crystal; symmetry; case; theory; remark; result
LiScNiSn; F-43m; (331) surface; ML-r2SCAN; -; surface energy 1.43 J/m²
amorphous SiO2/HfO2 with an oxide layer of 75% B and 25% Lu; -; -; ML-r2SCAN; "a learned potential made the glass; this method failed a lab check; the HfO2 is largely crystalline"; threshold shift -0.185 V